| compound | symmetry | case | method | ΔEf [eV] |
|---|---|---|---|---|
| NaZrSe2 | I41/amd | neutral Se vacancy, Se-rich | ML-r²SCAN+rVV10 | 4.12 |